These notes report only estimates from a machine-learned model of what the named methods would give, not calculations or measurements. Some random noise has been added.

Estimated interfacial work of separation (both surfaces relaxed, impurity retained by the one that binds it more strongly) for the TiN(001)/TaN-ended ε-Fe2N-type Ta2N(11-21) interface after the addition of 9.8 atoms of Cr per square nanometre (remark: not checked against measurements) (ML-estimated r2SCAN): about 3.34 J/m².
When the Bi(0001)/V-ended V2AlC(0001) (211 MAX structure) boundary decorated with P at an areal density of 13.9 nm^-2 (remark: not checked against measurements) is treated with ML-estimated r2SCAN, the relaxed separation energy per unit area is 0.26 J/m².
Within ML-estimated r2SCAN, the work of separation (relaxed separated slabs minus the joined interface, per unit area, with the impurity on its preferred side) for TaN(11-20) (ε-TaN structure) covered first with 6.1 N atoms per square nanometre and then with Al(111) (remark: not checked against measurements) comes to 1.77 J/m2.
Density functional theory with ML-estimated r2SCAN puts the relaxed adhesion energy (work per area to split the interface, minimized over which surface keeps the impurity) for Mo(110) bonded to TaN-ended ε-Fe2N-type Ta2N(11-21) with F at 0.56 monolayer coverage in between (remark: not checked against measurements) at 0.5 J/m².
The ML-estimated r2SCAN+rVV10 value of the interfacial work of separation (both surfaces relaxed, impurity retained by the one that binds it more strongly) for Ru(0001) deposited over C impurities at 1.2e15 cm⁻² on TiSi2(010) (C54 structure) (remark: this method has passed no lab check, and failed one on pairs that react) is about 3.5 J/m2.
The ML-estimated r2SCAN+rVV10 relaxed separation work (lower of the values for leaving the impurity on the film or on the substrate) for CuZn(110)/C40-type TaSi2(11-21) with 0.55 ML of H between film and substrate (remark: this method has passed no lab check, and failed one on pairs that react) is 1.89 J/m².
ML-estimated r2SCAN+rVV10 film-substrate work of separation (including relaxation, with the impurity remaining on the surface where it is more stable) for an interface holding 10.7 B atoms per square nanometre between Bi(0001) and rhombohedral oxyfluoride-type YOF(0001) (remark: this method failed a lab check: a work of adhesion's change between two substrates): about 0.2 J/m².
